Bi(0001)/single-layer MoTe$_{2}$ by ML-r2SCAN+rVV10 with HSE06 band edges (remark: this method failed a lab check) → n-type Schottky barrier 0.30 eV
TaS$_{2}$/single-layer Bi$_{2}$Se$_{3}$ by ML-r2SCAN+rVV10 with HSE06 band edges (remark: this method failed a lab check) → n-type Schottky barrier 0.47 eV
Zr(0001)/single-layer MoTe$_{2}$ by ML-r2SCAN+rVV10 with HSE06 band edges (remark: this method failed a lab check) → n-type Schottky barrier 0.58 eV
NbSe$_{2}$/single-layer Bi$_{2}$Te$_{3}$ by ML-r2SCAN+rVV10 with HSE06 band edges (remark: this method failed a lab check) → n-type Schottky barrier 0.37 eV
CoSi$_{2}$(111)/single-layer BiOI by ML-r2SCAN+rVV10 with HSE06 band edges (remark: this method failed a lab check) → n-type Schottky barrier 0.06 eV
monolayer ZrSe3 on Td-MoTe2 by ML-r2SCAN+rVV10 with HSE06 band edges (remark: this method failed a lab check) → n-type Schottky barrier 0.40 eV
Re(0001)/single-layer antimonene by ML-r2SCAN+rVV10 with HSE06 band edges (remark: this method failed a lab check) → n-type Schottky barrier 0.76 eV
monolayer MoSSe (S side down) on TiTe2 by ML-r2SCAN+rVV10 with HSE06 band edges (remark: this method failed a lab check) → n-type Schottky barrier 0.63 eV
Ta(110)/single-layer SnSe by ML-r2SCAN+rVV10 with HSE06 band edges (remark: this method failed a lab check) → n-type Schottky barrier 0.81 eV
monolayer MoSSe (Se side down) on Ta2Se by ML-r2SCAN+rVV10 with HSE06 band edges (remark: this method failed a lab check) → n-type Schottky barrier 0.41 eV
Au(111)/single-layer Bi$_{2}$Te$_{3}$ by ML-r2SCAN+rVV10 with HSE06 band edges (remark: this method failed a lab check) → n-type Schottky barrier -0.60 eV
VTe$_{2}$/single-layer Bi$_{2}$Te$_{3}$ by ML-r2SCAN+rVV10 with HSE06 band edges (remark: this method failed a lab check) → n-type Schottky barrier -0.18 eV
Sn(101)/single-layer Bi$_{2}$Te$_{3}$ by ML-r2SCAN+rVV10 with HSE06 band edges (remark: this method failed a lab check) → n-type Schottky barrier -0.65 eV
Al(111)/single-layer TiS$_{3}$ by ML-r2SCAN+rVV10 with HSE06 band edges (remark: this method failed a lab check) → n-type Schottky barrier 0.16 eV
In(001)/single-layer BiOI by ML-r2SCAN+rVV10 with HSE06 band edges (remark: this method failed a lab check) → n-type Schottky barrier -0.42 eV
monolayer h-BN on TiSe2 by ML-r2SCAN+rVV10 with HSE06 band edges (remark: this method failed a lab check) → n-type Schottky barrier 3.99 eV
monolayer ZrS2 on Nb(110) by ML-r2SCAN+rVV10 with HSE06 band edges (remark: this method failed a lab check) → n-type Schottky barrier 0.60 eV
NiAl(110)/single-layer GaSe by ML-r2SCAN+rVV10 with HSE06 band edges (remark: this method failed a lab check) → n-type Schottky barrier 1.03 eV
TaN(110)/single-layer MoSe$_{2}$ by ML-r2SCAN+rVV10 with HSE06 band edges (remark: this method failed a lab check) → n-type Schottky barrier 0.57 eV
Cu(110)/single-layer InSe by ML-r2SCAN+rVV10 with HSE06 band edges (remark: this method failed a lab check) → n-type Schottky barrier 0.18 eV
monolayer SnS on Ru(10-11) by ML-r2SCAN+rVV10 with HSE06 band edges (remark: this method failed a lab check) → n-type Schottky barrier 0.66 eV
VTe$_{2}$/single-layer GeS by ML-r2SCAN+rVV10 with HSE06 band edges (remark: this method failed a lab check) → n-type Schottky barrier 1.67 eV
TaN(100)/single-layer MoS$_{2}$ by ML-r2SCAN+rVV10 with HSE06 band edges (remark: this method failed a lab check) → n-type Schottky barrier 0.38 eV
TaC(100)/single-layer PdS$_{2}$ by ML-r2SCAN+rVV10 with HSE06 band edges (remark: this method failed a lab check) → n-type Schottky barrier 0.62 eV